{"compound": "Zn2V2O7", "space_group": "C2/c", "method": "ML-r2SCAN and HSE06", "optical permittivity ε_opt": 3.80}
{"compound": "Sc2SbPt5", "space_group": "P4/mmm", "method": "ML-r2SCAN", "bulk modulus [GPa]": 176}